{"compound": "CrO8V2", "space_group": "P2_1/m", "method": "ML-r²SCAN shifted to the HSE06 gap", "lowest photon energy with direct absorption coefficient α_dir ≥ 10 μm⁻¹ [eV]": 2.84}
{"compound": "Fr3Gd3S3Se2Te", "space_group": "P2_1/c", "method": "ML-r²SCAN+rVV10 shifted to the HSE06 gap", "lowest photon energy with direct absorption coefficient α_dir ≥ 10 μm⁻¹ [eV]": 3.11}